Wherever a method is named below, the value is a machine-learned estimate of what it would give, not a calculation or measurement. Some random noise has been added.

The neutral-state binding energy obtained with surrogate HSE06 for the first-neighbour pair formed by substitutional Mg on the Ge site and the W-on-Ge substitution in SiGe (F-43m) is 0.8 eV.
As for the nearest-neighbour configuration of one Ru atom in an interstitial position and substitutional Ta on the Ge site in SiGe, ordered as zinc blende (the real alloy is random), the association energy (energy released on pairing, with all species neutral) with surrogate HSE06 comes out at 2.0 eV.
Surrogate HSE06 puts the pairwise binding energy for an extra Ta atom between lattice sites next to the B-on-Si substitution in SiGe (F-43m) (remark: all defects neutral) at about 1.68 eV.
With surrogate HSE06, the defect binding energy (pair and separate parts all uncharged, positive means bound) for Br substituting for Ge and Mg on the Ge sublattice in adjacent positions in the Ge (Fd-3m) lattice is 2.7 eV.
